Machine-learning estimates, not calculations

| Crystal | Method | Remark | W$_{sep}$ [J/m^2] |
|---|---|---|---|
| SnO(001) [P4/nmm]/GeTe(100) [Fm-3m] interface | ML-predicted r2SCAN+rVV10 | - | 0.29 |
| Mo$_{2}$GaC(0001) [P6$_{3}$/mmc]/PrBr$_{3}$(10-10) [P6$_{3}$/m] interface | ML-predicted r2SCAN+rVV10 | this method failed a lab check: work of separation | 0.97 |